tetragonal Zr5MgAl4 in P4/mmm, tetragonal | ML-r2SCAN meta-GGA | interband ε2 (1.5 eV) 20.5